Estimates, from a fitted model

For each compound: ML-estimated formation energy [eV/atom]; ML-estimated shear modulus [GPa]; ML-estimated bulk modulus K [GPa]; ML-estimated elastic modulus [GPa]; ML-estimated melting point [K]
F<sub>2</sub>H<sub>4</sub>O<sub>3</sub> is -0.62 7.4 11 18.4 194
lithium potassium molybdate is -2.3 13.7 27 34.8 1036
VI is -0.56 15.2 28 38.9 1254
Ti4O is -1.2 66 150 176 1906
Pd<sub>5</sub>Co<sub>2</sub> is -0.03 63 180 177 1551
Al2FeSe4 is -0.9 21.3 41 55 1433
Ta<sub>9.05</sub>Ni<sub>3.95</sub> is -0.18 89 220 247 2102
FeSBr is -0.63 14.2 22 36.3 908
KDyF<sub>4</sub> is -4.0 25.9 56 65 1267
Rb<sub>4</sub>Ti<sub>2</sub>BiCl<sub>8</sub>F<sub>7</sub> is -2.5 10.0 20 25.9 701
GdCo0.2Ni0.8O2.968 is -2.5 67 170 170 1775
K3HgBr5 is -1.5 6.1 13 15.9 698
Na5Ti3InS10 is -1.4 21.6 39 54 1084
Zn(BH<sub>4</sub>)<sub>2</sub> is -0.03 6.7 13 17.3 351
Ho<sub>3</sub>W is 0.02 31.4 62 81 1661
Lu<sub>2</sub>Os<sub>2</sub>O<sub>7</sub> pyrochlore is -2.4 86 210 223 2046
YPd is -0.9 30.9 90 85 1695
Sr<sub>3</sub>Cr<sub>2</sub>In<sub>2</sub>Ge<sub>3</sub>F<sub>30</sub> is -3.1 22.0 45 56 953
TbCr<sub>2</sub>Ga<sub>4</sub> is -0.35 64 100 157 1417
Cd2H3Br is -0.18 10.1 21 26.5 485
nickel dihydride (P4<sub>2</sub>/mnm, #136) is 0.00 60 140 156 903
La<sub>5</sub>Mn<sub>3</sub> is -0.06 13.3 35 35.6 971
ScZn<sub>13</sub> is -0.18 52 90 137 977
H<sub>9</sub>GaN<sub>3</sub>F<sub>3</sub> is -1.0 15.2 26 38.0 504